Learned estimates of DFT results (not calculations):

ML-r2SCAN+rVV10 with HSE06 band edges run on GeSe(001)/MgPSe3(0001) heterointerface finished: valence band offset of GeSe with respect to MgPSe3 = 1.74 eV
ML-r2SCAN+rVV10 with HSE06 band edges run on ZrSe3(001)/BaCu2O2(001) heterointerface finished: valence band offset of ZrSe3 with respect to BaCu2O2 = 0.07 eV
ML-r2SCAN+rVV10 with HSE06 band edges run on K3OI(100)/Sr3SiO(010) heterointerface finished: valence band offset of K3OI with respect to Sr3SiO = -2.29 eV
ML-r2SCAN+rVV10 with HSE06 band edges run on P212121 BaSiO3(001) on F-43m ZnTe(100) finished: valence band offset of BaSiO3 with respect to ZnTe = -3.13 eV